Ga3Sc10Te3 (space group P-62m) by ML-DFT (PBEsol) => modulus of rigidity 50 GPa
NiLa4OTe6 (space group P-1) by ML-r2SCAN meta-GGA => modulus of rigidity 20 GPa